According to ML-r²SCAN, Ac4La8W6Se3O12 (P212121) (remark: without LO-TO splitting) has a highest zone-center phonon of 545 cm-1.
At the ML-r²SCAN level, MgHfWO6 (R3) (remark: without LO-TO splitting) shows a highest zone-center phonon of 885 cm-1.
At the ML-r2SCAN+rVV10 level, cubic Li3Sb (remark: without LO-TO splitting) shows a highest zone-center phonon of 338 cm-1.
At the ML-r2SCAN+U level, CuSb2F8 (C2/m, no. 12) (remark: without LO-TO splitting) shows a highest zone-center phonon of 572 cm-1.
At the ML-r²SCAN level, NbAg3 (Pm-3m) (remark: without LO-TO splitting) shows a highest zone-center phonon of 188 cm-1.
According to ML-r²SCAN, Nd2GaAlO6 (R-3) (remark: without LO-TO splitting) has a highest zone-center phonon of 743 cm-1.
According to ML-r2SCAN+rVV10, Ba3Ca9SiGe3O4 (Imma) (remark: without LO-TO splitting) has a highest zone-center phonon of 442 cm-1.
At the ML-r²SCAN level, the zinc calcium sulfide Zn3CaS4 (Pmn21, no. 31) (remark: without LO-TO splitting) shows a highest zone-center phonon of 345 cm-1.
According to ML-r2SCAN0, Bi2SiO5 (Pnma) (remark: without LO-TO splitting) has a highest zone-center phonon of 1027 cm-1.
At the ML-r²SCAN level, ScInO3 (Ibca) (remark: without LO-TO splitting) shows a highest zone-center phonon of 650 cm-1.
According to ML-r2SCANh, the neodymium hafnium tantalum oxide NdHfTaO6 (Pna21, no. 33) (remark: without LO-TO splitting) has a highest zone-center phonon of 853 cm-1.
At the ML-r²SCAN level, YSi3N5 (P212121, no. 19) (remark: without LO-TO splitting) shows a highest zone-center phonon of 1163 cm-1.
According to ML-r²SCAN, RbOsF6 (R-3m) (remark: without LO-TO splitting) has a highest zone-center phonon of 679 cm-1.
According to ML-r²SCAN, In3Zn3Pb3Li2KS12 (P-1, no. 2) (remark: without LO-TO splitting) has a highest zone-center phonon of 370 cm-1.
At the ML-r²SCAN level, Nb2La4Sr2GeO15 (P1, no. 1) (remark: without LO-TO splitting) shows a highest zone-center phonon of 829 cm-1.
According to ML-r2SCAN+U, CrTi(PO4)2 (P1) (remark: without LO-TO splitting) has a highest zone-center phonon of 1189 cm-1.